CuAl/AlGaAs$_2$ (001); ML-r²SCAN with HSE06 band edges (remark: this method failed a lab check); barrier height Φ$_{Bn}$ 0.88 eV
Ho/ZnO (000$\bar{1}$); ML-r²SCAN with HSE06 band edges (remark: this method failed a lab check; 4f levels left out); barrier height Φ$_{Bn}$ -0.10 eV